Values estimated by a neural network for materials that may not exist (not simulated directly)

Calculations on MgPt4Cu in Cmmm with ML-r2SCAN yield a bulk modulus B<sub>0</sub> of 204 GPa.
Calculations on rhombohedral TaW<sub>7</sub> in R-3m, rhombohedral with ML-r2SCAN yield a bulk modulus B<sub>0</sub> of 306 GPa.
Calculations on rhombohedral HfTiNi<sub>2</sub>H<sub>3</sub>Pd<sub>3</sub> in R3m, rhombohedral with ML-r2SCAN yield a bulk modulus B<sub>0</sub> of 181 GPa.
Calculations on monoclinic Pt<sub>2</sub>Se<sub>3</sub> in C2/m, monoclinic with ML-r2SCAN yield a bulk modulus B<sub>0</sub> of 46 GPa.
Calculations on hexagonal Bi<sub>3</sub>Sr<sub>10</sub>Sb<sub>3</sub> in P-62m, hexagonal with ML-r2SCAN+rVV10 yield a bulk modulus B<sub>0</sub> of 33 GPa.
With ML-r2SCAN, we obtain for MnFe15B32 in Cm a bulk modulus B<sub>0</sub> of 284 GPa.
With ML-r2SCAN+rVV10, we obtain for rhombohedral Mg<sub>3</sub>AcSb<sub>3</sub> in R-3, rhombohedral a bulk modulus B<sub>0</sub> of 42 GPa.
Calculations on Mo2Co21B6 in Fm-3m with ML-r2SCAN yield a bulk modulus B<sub>0</sub> of 247 GPa.